Estimates, from a fitted model

Exercise 4. Use the fact that the ML-estimated fundamental band gap of MnC₁.₈Cl₀.₂S₂N₂ is 4.12 electronvolts.
Here we consider Co₂₃Al₆, which has an ML-estimated Debye temperature of 421 K.
The room-temperature ML-estimated elastic stiffness constant C44 of Ti₀.₀₃Nb₀.₉₇C comes to 200 GPa.
Lab notebook, p. 12: Al4Ge3, ML-estimated band gap = 0.48 eV